Compound  Method  Remark  Work of separation [J/m²]
Mg3NF3(100)/Te(10-10) interface  ML-r2SCAN+rVV10  this method failed a lab check  0.39